Approximate values: calculated results with some random noise added.

For the binding energy (positive if they attract) (between neutral defects) for Cd on Ga's site next to Mg on Ga's site in zinc-blende GaP (F-43m), the approximate HSE06 value is about 0.0 eV.
What does approximate r2SCAN+rVV10 give for the unrelaxed work of separation of monolayer BiOI on CuZn(110)? about 0.02 J/m².
Turning to interstitial H next to interstitial O in alpha-Al2O3 (R-3c) (remark: the host may rearrange around H_i–O_i(+3)), the approximate HSE06 transition level above valence band (+3/+2) amounts to 0.12 eV.
In this work, the shift of the electron barrier for an amorphous Ti0.50(Si,Ge)0.50 contact on Si0.5Ge0.5 (sample 2) with Se in place of the plane-1 Si atom at site 4 (adjacent to 4 Ti, 1 Ge and 2 Si) at the approximate r2SCAN (VASP, relaxed) level is 0.0 eV.
The approximate r2SCAN functional places the vacancy formation energy for vacancy-assisted diffusion of substitutional Ga on Ir sites in Ir at about 1.55 eV.
The approximate HSE06 value of the binding energy (positive if they attract) (between neutral defects) for the Cl-In pair (Cl_Se–In_Zn) in zinc selenide ZnSe is 0.90 eV.
